A15 W, dilute Au impurity | ML-r2SCAN | solution enthalpy referenced to the pure solute element: 1.41 eV
VN (100) (Fm-3m)/CdSe (10-10) (P63mc) junction | ML-r²SCAN+rVV10 (remark: this method failed a lab check) | ideal work of separation: 0.60 J/m2